Machine-learning estimates, not calculations

Se migration by the vacancy mechanism in ZrO2 (P21/c) (monoclinic, on O's site, paired with a vacancy of O, charge -2) was studied in estimated HSE06, where its migration barrier equals 3.23 eV.
The Co interstitial adjacent to a C atom occupying an O lattice site in monoclinic hafnium(IV) oxide (P21/c) was studied in estimated HSE06, where its binding energy (positive if they attract) (C_O(+3) + Co_i(+2) → C_O–Co_i(+5)) equals -0.41 eV.